Surrogate-model predictions

estimated r2SCAN+rVV10 run on Fm-3m Ni(110) on R-3m NaErS2(0001) (remark: this method failed a lab check: work of separation) finished: work of separation per unit area = 1.1 J/m2
estimated r2SCAN+rVV10 run on Tl(0001) on a ScPO4(100) substrate (remark: this method failed a lab check: a work of adhesion's change between two substrates) finished: interface separation energy = 0.4 J/m2